Estimates from a network trained on simulations for materials that may not exist (not simulated directly)

compound & symmetry & case & functional & remark & result \\
\hline
amorphous Si51Y44Al5 oxynitride with 37% N & - & - & ML-r²SCAN & a learned potential made the glass & energy of formation (E_form) -2.60 eV per atom \\
Ta3GdO9 & P-1, No. 2 & O self-interstitial, Δμ at the growth limit of lowest defect ΔHf & ML-r2SCAN with HSE06 band edges & further charges may be stable & formation energy ΔEf with the Fermi level at the center of the bandgap 2.23 eV \\
GaSc3S6 & P21/m & - & ML-r²SCAN & - & high-frequency relative permittivity 7.13 \\
Ti3Pd/a-HfO2 stack, with 2 O/nm² at the interface & - & - & ML-r²SCAN & a learned potential made the glass; this method failed a lab check & EWF 3.64 eV \\
Pm-3m LaPd3(110) on R-3m LaCuO2(01-12) & - & - & ML-r2SCAN+rVV10 with HSE06 band edges & this method failed a lab check & n-type Schottky barrier 1.36 eV \\
Pd2Na & Fd-3m, No. 227 & (100) slab & ML-r²SCAN & - & work function φ 3.85 eV \\
amorphous Hf0.9B0.1O1.95 on Ge & - & - & ML-r2SCAN with hybrid band edges & a learned potential made the glass; this method failed a lab check & electron injection barrier 2.79 eV \\
Ni3Sn4(100)/Cu2CdSnTe4(001) stack & - & - & ML-r2SCAN+rVV10 & this method failed a lab check & W_sep 1.55 J/m^2 \\
a-Se0.58As0.27Ga0.15 & - & - & ML-r2SCAN+D3 & a learned potential made the glass & estimated band gap Eg excluding band-tail states 1.62 eV \\
ordered Cd0.125Zn0.875Se & F-43m, No. 216 & - & ML-r²SCAN & - & average linear thermal expansion coefficient at 300 K 7.7 ppm/K \\
YZn(100)/Ca3Ti2O7(100) stack & - & - & ML-r2SCAN+rVV10 & this method failed a lab check & W_sep 1.91 J/m^2 \\
RbCs6SiAs7Te15 & P1, No. 1 & neutral As-site vacancy, As-rich & ML-r2SCAN+rVV10 & - & formation energy E_f 0.79 eV \\
CuIrHf & Imma, No. 74 & (001) slab & ML-RPBE & - & work function φ 4.06 eV \\
CoAl(110) on MgGa2O4(001) (spinel structure) & - & - & ML-r2SCAN+rVV10 with HSE06 band edges & - & n-type Schottky barrier 1.36 eV \\
MgGeP2(001) on a BeSe(110) substrate & - & - & ML-r2SCAN+rVV10 with HSE06 band edges & - & VBO (MgGeP2 relative to BeSe) 0.63 eV \\
Cu2Ga3H6 & I4/mmm, No. 139 & - & ML-r²SCAN & - & shear modulus of elasticity 20.8 GPa \\
a-Ga0.46Sn0.38Zn0.16O1.61 & - & - & ML-r²SCAN & a learned potential made the glass & total dielectric constant (electronic + ionic) 13.3 \\
WNaS2 & P6_3/mmc, No. 194 & - & ML-r²SCAN & - & static dielectric constant κ 11.5 \\
Zn3MgLiN3 & R-3c, No. 167 & - & ML-r²SCAN & - & shear modulus of elasticity 81 GPa \\
amorphous silicon aluminum scandium lanthanum oxynitride (Si0.51Al0.23Sc0.15La0.11O1.481N0.183) & - & - & an ML model of a learned potential & - & ρ_mass 3.22 g/cm^3 \\
BaTiO3/Ba0.5Sr0.5TiO3 on KTa0.75Sb0.25O3(001) & - & - & an ML model of a dielectric-dependent hybrid + spin-orbit coupling & this method failed a lab check & VBO (BaTiO3 relative to Ba0.5Sr0.5TiO3) -0.01 eV \\
La2Gd2Mg12Ga3Pd5 & Pbcm & (001) surface & ML-RPBE & - & adsorption energy of atomic nitrogen at the GGA-RPBE level -1.33 eV \\
Re(0001) on BaF2(111) (fluorite structure) & - & - & ML-r2SCAN+rVV10 & this method failed a lab check & W_sep 0.60 J/m^2 \\
SnSrK2Te4 & I-42m, No. 121 & - & ML-r2SCAN+rVV10 & - & B0 20.7 GPa \\
K2SO4(001) on a LaSF(001) substrate & - & - & ML-r2SCAN+rVV10 with HSE06 band edges & - & VBO (K2SO4 relative to LaSF) -1.02 eV \\
VFeCoO5 & Pnma, No. 62 & Al dopant on a Fe site & ML-HSE06 & further charges may be stable & trap level Et − Ev (−1/0) 2.54 eV \\
crystalline MoNbN2/a-Al2O3 stack & - & - & ML-r²SCAN & a learned potential made the glass & work of separation with slabs frozen at the interface geometry 1.61 J/m^2 \\
Y2O5P & P-1, No. 2 & - & ML-QSGW & - & estimated bandgap energy 6.71 eV \\
Cu3Au(111) on LaGaO3(010) (orthorhombic perovskite structure) & - & - & ML-r2SCAN+rVV10 with HSE06 band edges & - & n-type Schottky barrier 3.05 eV \\
CoSi2(111)/SnSe monolayer junction & - & - & ML-r2SCAN+rVV10 & - & unrelaxed interfacial cleavage energy 0.94 J/m^2 \\
Bi6Al2Sr5 & Pbam, No. 55 & - & ML-r2SCAN+rVV10 & - & B0 34.9 GPa \\
IrO2(110)/phosphorene monolayer junction & - & - & ML-r2SCAN+rVV10 & - & unrelaxed interfacial cleavage energy 2.65 J/m^2 \\